Surrogate-model predictions

Crystal	Symmetry	Case	Theory	Remark	Result
zinc-blende InP	F-43m	Sn on In's site next to Te on P's site	ML-estimated HSE06	-	stabilization energy of the pair in Sn_In(+1) + Te_P(+1) + 2 e⁻ → Sn_In–Te_P(0) -0.42 eV
alpha-quartz SiO2	P3221	Sc substituting for Si next to a vacancy on the Si site	estimated HSE06	shallow levels aren't counted	transition level below conduction band (-2/-3) 1.76 eV
w-AlN	-	single C atom replacing N directly beside In at a site normally held by Al	estimated HSE06	shallow levels aren't counted	ε(+4/+3) referenced to the valence band edge 0.32 eV
tetragonal SrTiO3	-	Fe_Ti substitution beside Cd in place of one Ti atom	ML-estimated HSE06	-	association energy for Cd_Ti(-2) + Fe_Ti(-2) → Cd_Ti–Fe_Ti(-4) -0.29 eV
HfO2	Pca21	migration of interstitial Lu, polar orthorhombic, charge +3	ML-predicted HSE06	-	migration barrier 2.54 eV
tetragonal rutile SnO2	-	complex formed by the vanadium interstitial and the Be interstitial	ML-HSE06	shallow levels aren't counted	E(4+/3+) - E_VBM 1.65 eV
zinc-blende GaAs	-	Cr in interstitial configuration in the +2 charge state	surrogate r2SCAN	-	rate-limiting migration barrier 0.63 eV
α-Al2O3	-	Ni at an interstitial site adjacent to Ca occupying one Al site	surrogate HSE06	-	binding energy (positive if they attract) (Ca_Al(-1) + Ni_i(0) → Ca_Al–Ni_i(-1)) 0.35 eV